crystal & space group & theory & remark & result \\
\hline
Ag7CaF12 & P-1 & ML-r²SCAN & - & bulk modulus 48.2 GPa \\
non-crystalline Fe$_{77}$Y$_{14}$Mo$_9$ & - & ML-r²SCAN & a learned potential made the glass; the modulus is about 15% above a fully relaxed glass's & Young's modulus 103 GPa \\